Machine-learning estimates, not calculations

The Mg_{Mo}-Ta_{Mo} complex in molybdenite (MoS2) in P6_3/mmc was studied in surrogate HSE06, where its pairing energy (energy cost of separating the pair) for (Mg_{Mo}–Ta_{Mo})³⁻ from Mg_{Mo}²⁻ + Ta_{Mo}⁻ equals -0.93 eV.
The Al_{Si}-Lu_{Si} complex in α-quartz SiO2 was studied in surrogate HSE06, where its pairing energy (energy cost of separating the pair) for (Al_{Si}–Lu_{Si})⁰ from Al_{Si}⁰ + Lu_{Si}⁰ equals 1 eV.
The C_{N}-C_{Si} complex in beta-Si3N4 was studied in estimated HSE06, where its pairing energy (energy cost of separating the pair) for (C_{N}–C_{Si})⁻ from C_{N}⁻ + C_{Si}⁰ equals 1.34 eV.
The As_{O}-Sc_{Hf} complex in baddeleyite-type HfO2 was studied in ML-predicted HSE06, where its pairing energy (energy cost of separating the pair) for (As_{O}–Sc_{Hf})⁺ from As_{O}²⁺ + Sc_{Hf}⁻ equals 1 eV.
Within ML-predicted HSE06, the Cd_{Ga}-Sr_{Ga} complex in zinc-blende GaP is found to have a pairing energy (energy cost of separating the pair) for (Cd_{Ga}–Sr_{Ga})⁻ from Cd_{Ga}⁻ + Sr_{Ga}⁰ of 0.15 eV.
Within ML-HSE06, the Mg_{Ga}-H_{i} complex in wurtzite GaN is found to have a pairing energy (energy cost of separating the pair) for (Mg_{Ga}–H_{i})⁰ from Mg_{Ga}⁻ + H_{i}⁺ of 1.12 eV.
Interstitial H next to interstitial K in BN in F-43m was studied in surrogate HSE06, where its pairing energy (energy cost of separating the pair) for (H_{i}–K_{i})⁰ from H_{i}⁻ + K_{i}⁺ equals 1.52 eV.
Within ML-estimated HSE06, N on O's site next to interstitial N in Si2N2O in Cmc21 is found to have a pairing energy (energy cost of separating the pair) for (N_{O}–N_{i})⁰ from N_{O}⁰ + N_{i}⁰ of 2.04 eV.
The Ni_{Zr}-Ti_{Zr} complex in monoclinic ZrO2 in P2_1/c was studied in ML-predicted HSE06, where its pairing energy (energy cost of separating the pair) for (Ni_{Zr}–Ti_{Zr})²⁺ from Ni_{Zr}⁺ + Ti_{Zr}⁺ equals 0.15 eV.
Within ML-HSE06, Ge on Zn's site next to a vacancy of Zn in wurtzite ZnO in P63mc is found to have a pairing energy (energy cost of separating the pair) for (Ge_{Zn}–V_{Zn})²⁺ from Ge_{Zn}²⁺ + V_{Zn}⁰ of 0.81 eV.
Be on Si's site next to P on Si's site in HfSiO4 in I41/amd was studied in surrogate HSE06, where its pairing energy (energy cost of separating the pair) for neutral defects equals 5.68 eV.
Within surrogate HSE06, the O_{N}-O_{N} complex in wurtzite AlN is found to have a pairing energy (energy cost of separating the pair) for (O_{N}–O_{N})²⁺ from O_{N}⁺ + O_{N}⁺ of -0.59 eV.